# Machine-learning estimates for known or invented materials

At the ML-r2SCAN+rVV10 level, Al₄AuCu₃Te₈ in P1, #1 shows an electron density of states mass of 0.17 m_e.

According to ML-r2SCAN+U, VNdPO₆ in P1, #1 (remark: 4f moments left out) has a magnetisation of 0.09 T.

According to ML-r2SCAN, NbTa₃Te₈ in R-3m, #166 has a resistivity times mean free path along worst axis of 100 ×10⁻¹⁶ Ω m².

At the ML-r2SCAN+rVV10 level, Ag₂SiSe₃ in Cmc2₁, #36 shows a formation energy with spin-orbit coupling of -0.3 eV/atom.